Predictions of a model fitted to DFT for materials that may not exist (not first-principles results).

Q: What does ML-r²SCAN+rVV10 give for amorphous Ta0.74Si0.15Bi0.11O2.315 (remark: a learned potential made the glass)?
A: The density is 6.90 g cm⁻³.

Q: What does ML-DFT (PBEsol) give for Re3Li2H [I-4m2]?
A: The shear elastic modulus is 78 GPa.

Q: What does ML-r²SCAN+rVV10 give for the ZrNI homobilayer (parent space group 59) (remark: this method failed a lab check)?
A: The interfacial work of separation is 0.261 J/m2.

Task: estimate the ML-r2SCAN meta-GGA result for a neutral Co vacancy in Rh2Co5Al2Mn2 [Cm] (in the cobalt-rich limit).
Answer: ΔE_f 1.27 eV